## orthorhombic CuGaP₂Se₆ in Pbca
ML-r2SCAN+rVV10 results
effective hole mass: 2.58 m₀

## monoclinic La₂SnF₈ in C2/m
ML-r2SCAN results
effective hole mass: 4.5 m₀

## monoclinic Sr₂CrNbO₆ in C2/m
ML-r2SCAN+U results
effective hole mass: 3.7 m₀

## cubic Na₇MgBr₇O₂₃ in P2₁3
ML-r2SCAN results
effective hole mass: 33 m₀

## triclinic C₁₄H₁₄IN₃O₃S in P1̄
ML-r2SCAN+rVV10 results
effective hole mass: 9.1 m₀

## orthorhombic Zr₂SiGe₂N₆ in P2₁2₁2₁
ML-r2SCAN results
effective hole mass: 1.29 m₀

## Ga2Sn2Se5 in Pna21
ML-r2SCAN+rVV10 results
effective hole mass: 0.87 m₀

## orthorhombic H₂₁C₁₇S₂Br₂N₇ in Fdd2
ML-r2SCAN results
effective hole mass: 10.5 m₀